Machine-learning estimates, not calculations

Fm-3m PbSe(110) on Pnnm FeSe2(001)
functional: ML-estimated r²SCAN+rVV10
separation work: 0.7 J m-2

hexagonal ZrTe(10-10)/tetragonal Zr3Te(110) interface
functional: ML-estimated r²SCAN+rVV10
separation work: 2.3 J m-2

I4/mcm Hf2Si(001) on Pnnm RuSb2(101)
functional: ML-estimated r²SCAN+rVV10
remark: this method failed a lab check: work of separation
separation work: 4.1 J m-2

cubic Mo(111)/hexagonal Zr3Al3C5(0001) interface
functional: ML-estimated r²SCAN+rVV10
separation work: 3.1 J m-2

W(110) on TiSi(210)
functional: ML-estimated r²SCAN+rVV10
remark: this method has passed no lab check, and failed one on pairs that react
ideal work of separation (W_sep): 4.2 J m-2

cubic ZrW2(110)/cubic HfB12(110) interface
functional: ML-estimated r²SCAN+rVV10
separation work: 6.9 J m-2

Cmc21 K2Se3(010) on I4/mmm Ca4Bi2O(001)
functional: ML-estimated r²SCAN+rVV10
separation work: 0.7 J m-2

orthorhombic TiSi(210)/cubic Ni3Si(100) interface
functional: ML-estimated r²SCAN+rVV10
separation work: 4.7 J m-2

trigonal Co2AlSi2(0001)/hexagonal YCu5(10-10) interface
functional: ML-estimated r²SCAN+rVV10
separation work: 3.2 J m-2

hexagonal Ti3AlC2(0001)/orthorhombic Cu3Al(100) interface
functional: ML-estimated r²SCAN+rVV10
separation work: 4.1 J m-2

hexagonal WN(10-10)/cubic SiGe(110) interface
functional: ML-estimated r²SCAN+rVV10
remark: this method failed a lab check: work of separation
separation work: 1.2 J m-2

C2/m TaSb2(10-1) on Pm-3m HoMg(100)
functional: ML-estimated r²SCAN+rVV10
separation work: 2.5 J m-2

Fm-3m Ir(100) on I4/mcm Mo2B(001)
functional: ML-estimated r²SCAN+rVV10
separation work: 7 J m-2

hexagonal CdS(0001)B/trigonal CaCd2Sb2(0001) interface
functional: ML-estimated r²SCAN+rVV10
separation work: 0.7 J m-2

cubic Li(111)/trigonal CaCd2P2(10-11) interface
functional: ML-estimated r²SCAN+rVV10
remark: this method failed a lab check: work of separation
separation work: 1.3 J m-2

I41md TaAs(001) on R-3m BaSiF6(10-10)
functional: ML-estimated r²SCAN+rVV10
remark: this method failed a lab check: work of separation
separation work: 0 J m-2